{"formula": "CaCu5-type YCo5(0001)/tetragonal Sr3SiO5(110)", "xc": "ML-r2SCAN+rVV10", "remark": "this method failed a lab check", "work of interfacial separation [J/m^2]": 1.49}
{"formula": "pyrite-type CuS2(110)/cubic ScF3(100)", "xc": "ML-r2SCAN+rVV10", "remark": "this method failed a lab check", "work of interfacial separation [J/m^2]": 0.34}
{"formula": "hexagonal Ti3Se4(11-20)/fcc Al(111)", "xc": "ML-r2SCAN+rVV10", "remark": "this method failed a lab check", "work of interfacial separation [J/m^2]": 0.85}
{"formula": "cubic SrCl2(111)/triclinic HfZrO4(001) [baddeleyite (001)]", "xc": "ML-r2SCAN+rVV10", "remark": "this method failed a lab check", "work of interfacial separation [J/m^2]": 0.95}
{"formula": "cubic ZnSe(110)/β-Lu2Si2O7(110)", "xc": "ML-r2SCAN+rVV10", "remark": "this method failed a lab check", "work of interfacial separation [J/m^2]": 0.52}
{"formula": "P213 CoSi(110) on Pnma LaYO3(100)", "xc": "ML-r2SCAN+rVV10", "remark": "this method failed a lab check", "work of interfacial separation [J/m^2]": 1.67}
{"formula": "fluorite CaF2(111)/hexagonal Mg(10-10)", "xc": "ML-r2SCAN+rVV10", "remark": "this method failed a lab check", "work of interfacial separation [J/m^2]": 0.57}
{"formula": "fcc Ag(111)/rhombohedral Ti5Al2C3(0001)", "xc": "ML-r2SCAN+rVV10", "remark": "this method failed a lab check", "work of interfacial separation [J/m^2]": 3.37}